ML estimates for known or invented materials (not first-principles results):

When Ir5Au4Ge2 (P2/m) is calculated with ML-r2SCAN, the formation energy is 0.04 eV atom⁻¹.
When PtPb4 on SiGe(110) is calculated with ML-r2SCAN, the interface energy per unit area is 0.62 J m-2.